In place of calculations or measurements, all entries below give a machine-learned model's estimate of what the named method would yield. Some random noise has been added.

The estimated HSE06 prediction for the defect binding energy (pair and separate parts all uncharged, positive means bound) of a defect pair in zinc-blende GaSb with interstitial Na next to a single Mn interstitial is 0.8 eV.
[estimated HSE06] The pairing energy (isolated neutral defects minus neutral pair, positive if bound) for In substituting for Si immediately neighbouring a single Se atom replacing N in Si3N4 (P63/m) is 5.00 eV.
For a system consisting of a single C atom replacing Ga paired with an interstitial Ta atom at nearest-neighbour distance in wurtzite GaN, the estimated HSE06 pairing energy (isolated neutral defects minus neutral pair, positive if bound) is 5.72 eV.
In the estimated HSE06 description of BeO containing a single P atom replacing O and interstitial B as nearest neighbours, the association energy (energy released on pairing, with all species neutral) is about 6.60 eV.
